Estimated by a model fitted to DFT

wurtzite GaN, Mn–Na defect pair (Mn_Ga–Na_Ga) by surrogate HSE06 hybrid DFT -> binding energy (positive if they attract) (between neutral defects) 1.83 eV
A-La2O3, P–Zn defect pair (P_La–Zn_La) by surrogate HSE06 hybrid DFT (remark: shallow levels aren't counted) -> transition level above valence band (+1/-1) 3.87 eV
HfZrO4 (Pc), C on Zr's site next to Sr on Hf's site, an ordered alloy by estimated HSE06 hybrid DFT -> binding energy (positive if they attract) (between neutral defects) 2.01 eV
rhombohedral perovskite AlLaO3, Al–Mn defect pair (Al_O–Mn_Al) by surrogate HSE06 hybrid DFT (remark: shallow levels aren't counted) -> transition level above valence band (+5/+4) 1.76 eV
rock-salt TaC (Fm-3m, cubic), migration of the Ge_C–V_C pair by surrogate r2SCAN meta-GGA -> migration barrier 4.28 eV
4H-SiC, Ba–N defect pair (Ba_C–N_Si) by ML-HSE06 hybrid DFT (remark: shallow levels aren't counted) -> transition level above valence band (-1/-2) 3.13 eV
m-ZrO2, Cd–Na defect pair (Cd_Zr–Na_Zr) by ML-predicted HSE06 hybrid DFT (remark: shallow levels aren't counted) -> transition level above valence band (+1/-1) 0.7 eV
diamond (C), La–Li defect pair (La_C–Li_i) by ML-predicted HSE06 hybrid DFT (remark: shallow levels aren't counted) -> transition level below conduction band (+1/0) 3.64 eV
rhombohedral YOF (R-3m, rhombohedral), diffusion of interstitial Ti, charge state +1 by ML-estimated r2SCAN meta-GGA -> migration barrier 2.15 eV
bixbyite Sc2O3 (Ia-3, cubic), migration of the La_Sc–V_Sc pair, charge state -3 by ML-r2SCAN meta-GGA -> migration barrier 2.8 eV
HfSiO4 (I41/amd, tetragonal), Nb–Si defect pair (Nb_Hf–Si_Hf) by estimated HSE06 hybrid DFT (remark: shallow levels aren't counted) -> transition level above valence band (0/-1) 4.95 eV
molybdenite (MoS2) (P63/mmc, hexagonal), La–Ta defect pair (La_Mo–Ta_Mo) by ML-estimated HSE06 hybrid DFT (remark: shallow levels aren't counted) -> transition level above valence band (0/-1) 0.45 eV
monoclinic HfO2, Sr–Cr defect pair (Sr_Hf–Cr_i) by ML-HSE06 hybrid DFT -> binding energy (positive if they attract) (between neutral defects) 5.56 eV
α-quartz SiO2 (P3221, trigonal), Zr–Cr defect pair (Zr_Si–Cr_i) by ML-predicted HSE06 hybrid DFT -> binding energy (positive if they attract) (Zr_Si(0) + Cr_i(-1) → Zr_Si–Cr_i(-1)) 1 eV
alpha-Al2O3 (R-3c), Sn on Al's site next to interstitial C by estimated HSE06 hybrid DFT -> binding energy (positive if they attract) (Sn_Al(+1) + C_i(0) → Sn_Al–C_i(+1)) 0.5 eV
zinc-blende ZnS, Sn–F defect pair (Sn_Zn–F_i) by estimated HSE06 hybrid DFT -> binding energy (positive if they attract) (Fermi level at the valence band's top) 0.38 eV